Calculated results with some random noise added

AlN, H–N defect pair (H$_{\mathrm{i}}$–N$_{\mathrm{i}}$) by approximate HSE → binding energy of the complex (> 0 is attractive) for (H$_{\mathrm{i}}$–N$_{\mathrm{i}}$)′′ from H$_{\mathrm{i}}$′ + N$_{\mathrm{i}}$′ 0.21 eV
HfZrO$_{4}$ in Pc, no. 7, La–Ti defect pair (La$_{\mathrm{Zr}}$–Ti$_{\mathrm{Hf}}$), alloy with ordered site occupancy by approximate HSE → triple acceptor level (−2/−3) above E$_{v}$ 4.7 eV